# Values estimated by a neural network for materials that may not exist

compound & space group & case & method & remark & result \\
\hline
Y$_{3}$Ga/a-Al$_{2}$O$_{3}$ interface, with 4.5 O/nm² at the interface & - & - & ML-r²SCAN & a learned potential made the glass; this method failed a lab check & effective workfunction Φ$_{eff}$ 3.26 eV \\
Yb2AlTaO6 & P21/c & - & ML-HSEsol & - & E$_{form}$ -3.27 eV atom⁻¹ \\
Al$_{2}$Ba$_{4}$Sb$_{6}$Sr$_{2}$Y & Pmmm & - & ML-r²SCAN & - & bulk modulus B 35.7 GPa \\
a-Ti$_{0.59}$Al$_{0.26}$La$_{0.08}$Ga$_{0.07}$O$_{1.79}$ & - & - & ML-r²SCAN & a learned potential made the glass & ε$_{s}$ 21.5 \\
B$_{2}$Ti(001) surface & C2/m & - & ML-GGA-PBEsol & - & electron work function 5.82 eV \\
C$_{3}$HfSc$_{2}$ & Immm & pair of C_Sc and Sc_C antisite defects, charge: 0 & ML-r²SCAN & - & energy required to interchange two atoms on nearby lattice sites 7.66 eV \\
Ca$_{3}$BN$_{3}$(110)/GeS(100) heterojunction & - & - & ML-r2SCAN+rVV10 with HSE06 band edges & - & ΔE$_{v}$ (Ca$_{3}$BN$_{3}$ relative to GeS) 0.27 eV \\
BGa$_{5}$Sb$_{5}$Si & R-3m & - & ML-r²SCAN & - & Drude plasma frequency 2.35 eV \\